# Estimates from a network trained on simulations for materials that may not exist (not calculations)

amorphous Si$_{0.52}$Ba$_{0.19}$Zr$_{0.17}$La$_{0.12}$O$_{1.75}$ by ML-r²SCAN+rVV10 (remark: a learned potential made the glass) => energy of formation ΔE$_f$ -3.29 eV per atom
ZrPaN [P3m1] by ML-DFT-r2SCAN => plasma frequency ω$_p$ 3.48 eV
R-3m CdCl2(0001) on P42/mnm ZnF2(100), fit 2 by ML-r²SCAN+rVV10 (remark: this method failed a lab check) => work of separation W$_{sep}$ 0.16 J m-2
Fm-3m TiN (100) on P-3m1 BaMg$_2$P$_2$ (10-11) by ML-r²SCAN+rVV10 with HSE06 band edges (remark: this method failed a lab check) => electron injection barrier 0.24 eV
Zn(N3)2 [P21/c], temperature: 300 by ML-DFT-r2SCAN => isotropic average of the lattice thermal conductivity tensor at 300 K without isotopic disorder (phonon Boltzmann equation, r2SCAN meta-GGA) 1.07 W/m·K
GaBi$_5$ [Pmc2$_1$] by ML-DFT-r2SCAN (remark: without LO-TO splitting) => highest Γ-point phonon frequency 154 1/cm
C solute in Ir at 500 K by ML-DFT-r2SCAN => ΔG$_{seg}$ (bulk → GB) -1.23 eV
CsPaV$_2$O$_8$ [P-3m1] by ML-GW (G0W0@r²SCAN) => predicted E$_g$ 5.55 eV
amorphous Sb$_{0.2}$Te$_{0.67}$Se$_{0.13}$ by ML-r²SCAN+rVV10 (remark: a learned potential made the glass) => E-modulus 20.1 GPa
a-SiO$_2$/(Ti,Nb)O$_x$/a-HfO$_2$ (Ti:Nb = 50:50 in the interlayer) by ML-DFT-r2SCAN (remark: a learned potential made the glass; this method failed a lab check; the HfO2 is largely crystalline) => ΔV$_T$ -0.162 V
Ag$_2$Au$_3$In [R32] by ML-DFT-r2SCAN => heat of formation -0.10 eV per atom
Ta$_2$MnCo$_3$ [R-3m] by ML-DFT-r2SCAN => plasma frequency ω$_p$ 2.97 eV
CaZn$_2$F$_6$ [C2/m] by ML-DFT-r2SCAN => heat of formation -3.11 eV per atom
Ba$_2$Ge [Fm-3m], interstitial Ge (Ge$_\text{i}$) by ML-r²SCAN with HSE06 band edges (remark: further charges may be stable) => donor level (+/0) above E$_v$ 0.32 eV
a-Si$_{0.9}$B$_{0.1}$O$_{1.95}$ on WS$_2$ monolayer by ML-r²SCAN with hybrid band edges (remark: a learned potential made the glass; this method failed a lab check) => conduction-band offset ΔE$_c$ (barrier for electrons) 2.98 eV
In$_9$Re$_2$B$_4$(001) slab [P222] by ML-DFT-r2SCAN => E$_{vac}$ − E$_F$ 4.08 eV
IrS2Cl2 [C2/m] by ML-r²SCAN+rVV10 => effective hole mass 1.46 m_e
Ru2I3Cl3 [I4/mcm] by ML-DFT-HSE06 => predicted E$_g$ 0.73 eV
Co2OF3 [C2/m], (31-1) surface, from the bulk band edges by ML-r²SCAN+U+rVV10 => IP 6.98 eV
LaAl$_x$Sc$_{1-x}$O$_3$ (x = 0.75)/PbZr$_x$Ge$_{1-x}$O$_3$ (x = 0.25) interface grown on SrTiO$_3$(001) by an ML model of a dielectric-dependent hybrid + SOC (remark: this method failed a lab check) => valence-band offset (LaAl$_{0.75}$Sc$_{0.25}$O$_3$ minus PbZr$_{0.25}$Ge$_{0.75}$O$_3$) -0.87 eV
V$_4$CP$_2$(110) slab [Pbam] by ML-DFT-r2SCAN => E$_{vac}$ − E$_F$ 4.50 eV
Pd$_3$IrZn$_4$ [P4/mmm] by ML-DFT-r2SCAN => ħω_p (r²SCAN) 5.69 eV
fcc Au, Zn at infinite dilution by ML-DFT-r2SCAN => heat of solution with respect to the pure elemental solute -0.53 eV
HgCdO2 [R-3m], C on O's site by ML-r²SCAN with HSE06 band edges (remark: further charges may be stable) => donor level (+/0) above E$_v$ 1.34 eV